Estimated by a model fitted to DFT

## cubic MgAg(110) on cubic CaO(100)
ML-r²SCAN+rVV10 results
remark: this method failed a lab check: work of separation
ideal work of separation: 0.72 J/m^2

## AlB2-type ThNi₂(10-11) on tetragonal ZrO₂(001)
ML-r²SCAN+rVV10 results
remark: this method failed a lab check: work of separation
ideal work of separation: 1.75 J/m^2